Estimated by a model fitted to DFT

| formula | functional | remark | result |
|---|---|---|---|
| cubic LaPb₃(100)/tetragonal Mo₂B(001) | estimated r2SCAN+rVV10 | - | ideal work of separation (W_sep) 2.48 J m-2 |
| orthorhombic NiB(010)/rhombohedral RbLaSe₂(10-14) | estimated r2SCAN+rVV10 | this method failed a lab check: work of separation | ideal work of separation (W_sep) 0.73 J m-2 |
| monoclinic Hf₂Te(100)/cubic RuAl(110) | estimated r2SCAN+rVV10 | - | ideal work of separation (W_sep) 2.76 J m-2 |
| film of Pd(001) on W₅Si₃(101) | estimated r2SCAN+rVV10 | this method has passed no lab check, and failed one on pairs that react | separation work 4.48 J m-2 |
| trigonal CaO₂H₂(0001)/cubic SrF₂(111) | estimated r2SCAN+rVV10 | - | ideal work of separation (W_sep) 0.39 J m-2 |
| cubic HoMg(100)/trigonal TiSe₂(0001) | estimated r2SCAN+rVV10 | - | ideal work of separation (W_sep) 2.38 J m-2 |
| cubic PdAs₂(110)/orthorhombic ThSe₂(101) | estimated r2SCAN+rVV10 | this method failed a lab check: work of separation | ideal work of separation (W_sep) 0.72 J m-2 |
| tetragonal CuAu(101)/orthorhombic PtSi(101) | estimated r2SCAN+rVV10 | - | ideal work of separation (W_sep) 2.49 J m-2 |
| orthorhombic Ag₃Sn(100)/trigonal MgO₂H₂(0001) | estimated r2SCAN+rVV10 | this method failed a lab check: work of separation | ideal work of separation (W_sep) 0.37 J m-2 |
| cubic Si(110)/trigonal MgBr₂(0001) | estimated r2SCAN+rVV10 | - | ideal work of separation (W_sep) 0.18 J m-2 |
| Cmcm ZrTe5(021) on Cmcm ScSi(001) | estimated r2SCAN+rVV10 | - | ideal work of separation (W_sep) 1.41 J m-2 |
| rhombohedral Bi(0001)/cubic Mo(100) | estimated r2SCAN+rVV10 | - | ideal work of separation (W_sep) 2.57 J m-2 |
| hexagonal PtSn(10-10)/cubic ScF₃(110) | estimated r2SCAN+rVV10 | this method failed a lab check: work of separation | ideal work of separation (W_sep) 0.37 J m-2 |
| cubic BaF₂(110)/orthorhombic MoO₃(100) | estimated r2SCAN+rVV10 | - | ideal work of separation (W_sep) 0.18 J m-2 |
| P4/nmm ZrS(001) on Im-3m Cr(100) | estimated r2SCAN+rVV10 | - | ideal work of separation (W_sep) 1.49 J m-2 |
| monoclinic Pd₇Se₂(001)/cubic SrO(100) | estimated r2SCAN+rVV10 | this method failed a lab check: work of separation | ideal work of separation (W_sep) 0.94 J m-2 |
| P63/mmc Be(10-10) on P63/mmc V2GaC(0001) | estimated r2SCAN+rVV10 | - | ideal work of separation (W_sep) 4.59 J m-2 |
| P-3m1 CaI2(0001) on P63/mmc MoTe2(0001) | estimated r2SCAN+rVV10 | - | ideal work of separation (W_sep) 0.17 J m-2 |
| tetragonal TiAl(101)/cubic YNi₂(111) | estimated r2SCAN+rVV10 | - | ideal work of separation (W_sep) 3.16 J m-2 |
| Pm-3m MgAu(110) on I41/amd TiO2(112) | estimated r2SCAN+rVV10 | this method failed a lab check: work of separation | ideal work of separation (W_sep) 0.94 J m-2 |
| Pm-3m Cu3Au(111) on P21/m ZrSe3(001) | estimated r2SCAN+rVV10 | this method failed a lab check: work of separation | ideal work of separation (W_sep) 1.1 J m-2 |
| orthorhombic Pd₇Se₄(010)/orthorhombic MgTe₂O₅(001) | estimated r2SCAN+rVV10 | this method failed a lab check: work of separation | ideal work of separation (W_sep) 0.88 J m-2 |
| orthorhombic Sr₂Nb₂O₇(010)/cubic Cu₃NbS₄(110) | estimated r2SCAN+rVV10 | - | ideal work of separation (W_sep) 0.95 J m-2 |
| cubic TmTl(100)/orthorhombic Cu₂MgSiS₄(010) | estimated r2SCAN+rVV10 | this method failed a lab check: work of separation | ideal work of separation (W_sep) 1.95 J m-2 |
| orthorhombic SrRuO₃(100)/cubic KMgH₃(110) | estimated r2SCAN+rVV10 | this method failed a lab check: work of separation | ideal work of separation (W_sep) 2.9 J m-2 |
| Im-3m Na(111) on Pbcn W2C(101) | estimated r2SCAN+rVV10 | - | ideal work of separation (W_sep) 1.59 J m-2 |
| tetragonal HfO₂(001)/tetragonal Rb₂HgO₂(001) | estimated r2SCAN+rVV10 | - | ideal work of separation (W_sep) 0.29 J m-2 |
| I4/mcm Hf2Ge(112) on R-3m Ge4As2Te7(0001) | estimated r2SCAN+rVV10 | this method failed a lab check: work of separation | ideal work of separation (W_sep) 2.12 J m-2 |
| cubic ZrRu(100)/cubic SrCl₂(111) | estimated r2SCAN+rVV10 | this method failed a lab check: work of separation | ideal work of separation (W_sep) 0.86 J m-2 |
| tetragonal Pa(110)/tetragonal HfSiS(001) | estimated r2SCAN+rVV10 | - | ideal work of separation (W_sep) 1.92 J m-2 |
| hexagonal AlB₂(0001)/hexagonal CdS(10-10) | estimated r2SCAN+rVV10 | this method failed a lab check: work of separation | ideal work of separation (W_sep) 0.84 J m-2 |
| tetragonal Nb₃Si₂(100)/cubic Pt(100) | estimated r2SCAN+rVV10 | - | ideal work of separation (W_sep) 5.59 J m-2 |